Calculated results with some random noise added

Formula  Case  Method  Remark  Transition level above valence band (-3/-4) [eV]
sapphire (Al₂O₃)  carbon–lanthanum defect pair (C(Al)–La(Al))  approximate HSE  C_Al–La_Al(-3) has rearranged away from the named sites; C_Al–La_Al(-4) has rearranged away from the named sites; the host may rearrange around C_Al–La_Al(-4); C_Al–La_Al(-4) may not be converged  6.24